Estimates, from a fitted model

Columns: ML-estimated formation enthalpy [eV/atom]; ML-estimated volume per atom V₀ [Å³/atom]; ML-estimated shear modulus [GPa]; ML-estimated melting temperature [K]; ML-estimated elastic modulus [gigapascals]
Rh7Mo is -0.12, 13.9, 150, 2107, 381
Lu2Se3 is -2.02, 27, 29, 2003, 74
Au2Sb is -0.02, 20, 24, 878, 70
CuS2Cl6 is -0.39, 26, 5.8, 353, 15.3
PtLa3Rb2Cl15 is -2.14, 29, 9, 835, 24.2
Pr2SO6 is -3.01, 13.3, 45, 1772, 114
Sb3S3O10F7 is -1.81, 15.1, 10, 524, 25.5
Pr3Ge2BrO8 is -2.96, 15.3, 46, 1891, 118
CsO3 is -0.68, 21, 6.2, 573, 16.8
EuH3 is -0.55, 11.5, 29, 961, 71
Sr5V2O10 is -3.06, 15.3, 37, 1873, 95
Fe4Br9 is -0.82, 26, 10, 819, 27.0
SnCu8Te6 is -0.17, 22, 21, 1116, 56
Ba2HoNbO6 is -3.43, 15.0, 80, 2732, 211
Ag2Fe2Ti3Sr2O12 is -2.51, 11.9, 64, 1513, 164
FeErS3 is -1.45, 19.2, 37, 1473, 95
Na4Te2O7 is -1.65, 13.3, 30, 1107, 77
SnZnS2 is -0.67, 22, 22, 1007, 56
K3Cr1.8Sb0.2Br9 is -1.41, 31, 8, 904, 20.4
Br2H4O2Sr is -1.55, 15.2, 13, 641, 32.6
Pd2N is 0.15, 12.2, 46, 1322, 123
Cs2Se is -1.32, 44, 5.8, 919, 15.3
Rh2GaMnHoLu is -0.74, 18.2, 49, 1473, 132
Al3B4 is -0.11, 9.7, 90, 1556, 224
NiMnCo2 is -0.13, 11.7, 80, 1578, 204
cubic Zr2Er2O7 (Fd-3m, cubic) is -3.84, 13.0, 90, 2517, 233
Ag2F6Sn is -2.00, 14.9, 12, 744, 30.6
K0.02Sr0.98Cu2O2 is -1.57, 14.8, 28, 1538, 73
Bi2Re3CuLi3O16 is -1.71, 12.9, 31, 1040, 79
FeGd25O39 is -3.72, 15.3, 59, 2398, 156
TiCo2As is -0.59, 12.5, 72, 1642, 190
Cs4SnBr6 (R-3c) is -1.73, 42, 5.6, 804, 14.5